Estimated by a model fitted to DFT

polar orthorhombic HfO2, complex of S on the O sublattice and one Mg atom in place of a host Hf atom at nearest-neighbour separation; estimated HSE06; neutral complex dissociation energy: 3.5 eV